# Approximate values from a learned model for possibly hypothetical materials (not first-principles results)

ML-r2SCAN meta-GGA predicts that monoclinic Na3CuF6 (#14) has an enthalpy of formation of -2.54 eV atom⁻¹.

ML-r2SCAN meta-GGA predicts that the (100) surface of Eu2ScS4 (Pnma) has a work function φ of 4.50 eV.